Rough figures, taken from calculations and perturbed at random

Q: What does approximate HSE06 give for the Ti-Si pair (TiSi–SiC) in 4H-silicon carbide (space group #186)?
A: The charge-state transition level (+/0) referenced to the VBM is 0.55 eV.